# Output of a DFT surrogate for materials that may not exist

## rhombohedral Zr₄AlFe₅NiPd in R3̄m, no. 166
ML-DFT-r2SCAN results
predicted band gap: 0.00 eV

## orthorhombic Ga₃SbAs₂ in Cmmm, no. 65
ML-r²SCAN+rVV10 results
predicted band gap: 0.00 eV

## Ho10Zr6Ga2Sn4C7 in P4/n
ML-DFT-r2SCAN results
remark: 4f levels left out
predicted band gap: 0.00 eV

## tetragonal Ba₃Y₇Ti₂Se₇ in P4₂/mcm, no. 132
ML-DFT-r2SCAN results
predicted band gap: 0.00 eV

## Ba2Ta2Te3S9O5 in I-4
ML-r²SCAN+rVV10 results
predicted band gap: 1.57 eV

## monoclinic Cd₂Al₄Se₅S₃ in P2₁, no. 4
ML-r²SCAN+rVV10 results
predicted band gap: 2.82 eV

## tetragonal La₂YRh₄Ga₃ in P4̄m2, no. 115
ML-DFT-r2SCAN results
predicted band gap: 0.00 eV

## SnGeSi2 in P2/m
ML-DFT-r2SCAN results
predicted band gap: 0.06 eV

## Sc3Al16Zn3Cu2 in P21212
ML-DFT-r2SCAN results
predicted band gap: 0.00 eV

## Ba2LaUS6 in P21/c
ML-r²SCAN+rVV10 results
predicted band gap: 1.50 eV

## BaNb(PO4)2 in C2/m
ML-DFT-r2SCAN results
predicted band gap: 0.82 eV

## SiB2As2 in P312
ML-r²SCAN+rVV10 results
predicted band gap: 0.49 eV